Surrogate-model predictions

baddeleyite-type HfO2, magnesium at a hafnium site beside substitutional boron on the hafnium sublattice by ML-estimated HSE06 → complex binding energy, B_Hf(+1) + Mg_Hf(0) → B_Hf–Mg_Hf(+1) 1.53 eV